Surrogate-model predictions

With ML-estimated DFT-HSE06, we obtain for substitutional indium on the hafnium site neighboring substitutional niobium on the hafnium site (In_Hf–Nb_Hf) in monoclinic HfO2 a complex binding energy for neutral defects (positive = bound) of 3.52 eV. With estimated DFT-HSE06, we obtain for substitutional sodium on the gallium site neighboring beryllium at an interstitial site (Na_Ga–Be_i) in GaN a complex binding energy for (Na_Ga-Be_i)¹⁺ from Na_Ga¹⁻ + Be_i²⁺ (positive = bound) of 2.38 eV. Calculations on substitutional boron on the carbon site neighboring copper at an interstitial site (B_C–Cu_i) in 3C-SiC with ML-DFT-HSE06 yield a complex binding energy for (B_C-Cu_i)⁰ from B_C¹⁻ + Cu_i¹⁺ (positive = bound) of 1.23 eV. With surrogate DFT-HSE06, we obtain for interstitial Fe next to interstitial Mn in diamond cubic Si (Fd-3m) a complex binding energy for EF at the CBM (positive = bound) of 0.57 eV. With surrogate DFT-HSE06, we obtain for substitutional iron on the zinc site neighboring substitutional hafnium on the zinc site (Fe_Zn–Hf_Zn) in ZnO a complex binding energy for (Fe_Zn-Hf_Zn)²⁺ from Fe_Zn⁰ + Hf_Zn²⁺ (positive = bound) of 0.2 eV. With ML-predicted DFT-HSE06, we obtain for substitutional nitrogen on the oxygen site neighboring substitutional sulfur on the oxygen site (N_O–S_O) in α-Al2O3 a complex binding energy for (N_O-S_O)¹⁺ from N_O⁰ + S_O¹⁺ (positive = bound) of 1.54 eV. With ML-DFT-HSE06, we obtain for substitutional nickel on the hafnium site neighboring substitutional zirconium on the hafnium site (Ni_Hf–Zr_Hf) in zircon-type HfSiO4 a complex binding energy for EF at the VBM (positive = bound) of -0.1 eV. Calculations on substitutional molybdenum on the yttrium site neighboring substitutional nickel on the yttrium site (Mo_Y–Ni_Y) in cubic Y2O3 (#206) with ML-DFT-HSE06 yield a complex binding energy for (Mo_Y-Ni_Y)³⁻ from Mo_Y¹⁻ + Ni_Y²⁻ (positive = bound) of 0.44 eV. Calculations on substitutional hafnium on the tungsten site neighboring substitutional niobium on the tungsten site (Hf_W–Nb_W) in 2H-WS2 (#194) with estimated DFT-HSE06 yield a complex binding energy for EF at midgap (positive = bound) of -0.75 eV. Calculations on In on Zr's site next to Nb on Zr's site in monoclinic ZrO2 (P21/c) with surrogate DFT-HSE06 yield a complex binding energy for (In_Zr-Nb_Zr)²⁻ from In_Zr¹⁻ + Nb_Zr¹⁻ (positive = bound) of -0.13 eV. With surrogate DFT-HSE06, we obtain for a nitrogen vacancy defect neighboring chromium at an interstitial site (v_N–Cr_i) in AlN a complex binding energy for (v_N-Cr_i)⁰ from v_N⁰ + Cr_i⁰ (positive = bound) of 2.71 eV. Calculations on a carbon self-interstitial neighboring nitrogen at an interstitial site (C_i–N_i) in C (#227) with ML-predicted DFT-HSE06 yield a complex binding energy for (C_i-N_i)¹⁻ from C_i⁰ + N_i¹⁻ (positive = bound) of 4.53 eV. With ML-DFT-HSE06, we obtain for Lu on In's site next to Si on In's site in zinc-blende InP (F-43m) a complex binding energy for EF at the CBM (positive = bound) of 0.04 eV. Calculations on substitutional sulfur on the oxygen site neighboring substitutional tantalum on the gallium site (S_O–Ta_Ga) in β-Ga2O3 with surrogate DFT-HSE06 yield a complex binding energy for EF at the CBM (positive = bound) of -0.06 eV. Calculations on substitutional silver on the silicon site neighboring a zirconium vacancy defect (Ag_Si–v_Zr) in zircon-type ZrSiO4 with ML-DFT-HSE06 yield a complex binding energy for EF at the VBM (positive = bound) of 1.6 eV. Calculations on S on P's site next to Ta on Ga's site in zinc-blende GaP (F-43m) with estimated DFT-HSE06 yield a complex binding energy for (S_P-Ta_Ga)³⁺ from S_P¹⁺ + Ta_Ga²⁺ (positive = bound) of -1.02 eV. With surrogate DFT-HSE06, we obtain for substitutional sodium on the titanium site neighboring substitutional tantalum on the titanium site (Na_Ti–Ta_Ti) in rutile (TiO2) a complex binding energy for EF at midgap (positive = bound) of 0.17 eV. Calculations on a nitrogen substitutional neighboring a tellurium substitutional (N_Ge–Te_Ge) in Ge with ML-estimated DFT-HSE06 yield a complex binding energy for EF at the VBM (positive = bound) of 1.08 eV. Calculations on substitutional chlorine on the sulfur site neighboring substitutional yttrium on the molybdenum site (Cl_S–Y_Mo) in 2H-MoS2 (#194) with estimated DFT-HSE06 yield a complex binding energy for EF at midgap (positive = bound) of 1.42 eV. Calculations on O on N's site next to Re on B's site in BN (F-43m) with surrogate DFT-HSE06 yield a complex binding energy for neutral defects (positive = bound) of 2.7 eV. With ML-estimated DFT-HSE06, we obtain for substitutional gallium on the tin site neighboring substitutional sodium on the tin site (Ga_Sn–Na_Sn) in tetragonal rutile SnO2 a complex binding energy for neutral defects (positive = bound) of 1.35 eV. With ML-estimated DFT-HSE06, we obtain for substitutional iron on the zirconium site neighboring an oxygen self-interstitial (Fe_Zr–O_i) in HfZrO4 (#7) (an ordered alloy) a complex binding energy for (Fe_Zr-O_i)⁵⁻ from Fe_Zr³⁻ + O_i²⁻ (positive = bound) of -0.18 eV. With surrogate DFT-HSE06, we obtain for substitutional iodine on the oxygen site neighboring substitutional phosphorus on the aluminum site (I_O–P_Al) in rhombohedral perovskite LaAlO3 a complex binding energy for (I_O-P_Al)¹⁺ from I_O¹⁺ + P_Al⁰ (positive = bound) of 0.7 eV. Calculations on substitutional arsenic on the cadmium site neighboring substitutional fluorine on the tellurium site (As_Cd–F_Te) in CdTe with ML-predicted DFT-HSE06 yield a complex binding energy for (As_Cd-F_Te)²⁺ from As_Cd¹⁺ + F_Te¹⁺ (positive = bound) of 0.35 eV.